Surrogate-model predictions for materials that may not exist (not simulated directly):

TlSnHg4Se2Br7 in I2_13, No. 199 by ML-r2SCAN and r2SCAN+rVV10 => static dielectric constant 18.1
Ba3Na2BeCr3O14 in P2_12_12_1, No. 19 by ML-HSE06 => electronic permittivity 3.05